These calculated values have been blurred a little, so none is exact.

If you need the (1+/2+) charge transition level above the VBM for an Al–C defect pair (AlZr–CO) in monoclinic zirconium dioxide (P2_1/c), approximate PBE0 gives about 3.57 eV.
This section concerns a Cl–N defect pair (ClS–NS) in molybdenite (molybdenum disulphide) (P6_3/mmc), whose (1-/0) charge transition level above the VBM in approximate HSE06 is 1.8 eV.
The (2-/1-) charge transition level above the VBM that approximate r²SCAN assigns to a beryllium–oxygen divacancy (VBe–VO) in wurtzite beryllium oxide is about 4.77 eV.
System: Fe on Ga's site in β-Ga2O3 (C2/m); functional: approximate PBE0; (1-/0) charge transition level above the VBM: 4.3 eV.
The table lists the approximate r²SCAN (2-/1-) charge transition level above the VBM for Si on La's site next to a vacancy of O in hexagonal La2O3 (P-3m1) as about 3.7 eV.
Checked the approximate HSE06 (3-/2-) charge transition level above the VBM for a Na–vacancy defect pair (NaMg–VMg) in magnesium oxide (Fm-3m) and got about 1.46 eV.
In the approximate r²SCAN description of C on O's site next to a vacancy of O in α-Al2O3 (R-3c), the (1+/2+) charge transition level above the VBM is 1.57 eV.
This section concerns a B–vacancy defect pair (BGa–VGa) in wurtzite gallium nitride (P6_3mc) (remark: B_Ga–v_Ga can rearrange into a lower defect), whose (0/1+) charge transition level above the VBM in approximate HSE06 is about 1.0 eV.
Note that the approximate HSE06 (1-/0) charge transition level above the VBM for a Ca–F defect pair (Ca(Ga)–F(i)) in hexagonal gallium nitride (remark: Ca_Ga–F_i(0) can rearrange into a lower defect; Ca_Ga–F_i can rearrange into a lower defect) is 1.0 eV.
For a system consisting of a C–Li defect pair (C(O)–Li(i)) in β-gallium(III) oxide, the approximate r²SCAN (1-/1+) charge transition level above the VBM is about 2.31 eV.
